crystal	symmetry	method	shear modulus [GPa]
SrZn3Ga2	C2/m, monoclinic	ML-r2SCAN	35.3